The Al_Zr–Zr_Al double antisite in rhombohedral Zr₃Al₄C₆ (space group #166) (charge: 0) was studied in ML-r2SCAN, where its energy to exchange two nearby atoms equals 3.18 eV.